Values estimated by a neural network for known or invented materials:

compound & functional & remark & Φ_Bn [eV] \\
\hline
monolayer HfS2 on Re(10-10) & ML-r²SCAN+rVV10 with HSE06 band edges & this method failed a lab check & 0.55 \\
monolayer GaS on HfTe2 & ML-r²SCAN+rVV10 with HSE06 band edges & this method failed a lab check & 1.27 \\
TiN(110) contact to single-layer InSe & ML-r²SCAN+rVV10 with HSE06 band edges & this method failed a lab check & 0.64 \\
Re(0001) contact to single-layer antimonene & ML-r²SCAN+rVV10 with HSE06 band edges & this method failed a lab check & 0.76 \\